Crystal  Functional  Remark  Ideal work of separation [J/m^2]
Li2O (111) [Fm-3m] grown on NdS2 (100) [P2_1/c]  ML-r2SCAN+rVV10  this method failed a lab check  0.30
Bi (01-12) [R-3m] grown on MoSe2 (0001) [P6_3/mmc], fit 2  ML-r2SCAN+rVV10  this method failed a lab check  0.32
KSnAs (10-10) [P6_3mc] grown on RbDyO2 (0001) [R-3m]  ML-r2SCAN+rVV10  this method failed a lab check  0.33
Pnma NiGe(011) on P63mc BeO(11-20)  ML-r2SCAN+rVV10  this method failed a lab check  0.46